Estimated by a model fitted to DFT

According to ML-HSE06, the first-neighbour pair formed by As at a site normally held by Hf and a single Zr atom replacing Hf in monoclinic HfO2 (space group P21/c) has a pair binding energy for a Fermi level at mid-gap of 0.04 eV.

At the estimated HSE06 level, the P_Si substitutional defect and the Ni interstitial side by side in 4H-SiC (remark: shallow levels aren't counted) shows a +1/0 level below the conduction band minimum of 0.79 eV.